Machine-learning estimates, not calculations

compound; functional; remark; work of separation [J m⁻²]
cubic YZn(100)/tetragonal CaZnF4(101) stack; ML-estimated r2SCAN+rVV10; this method failed a lab check: work of separation; 2.55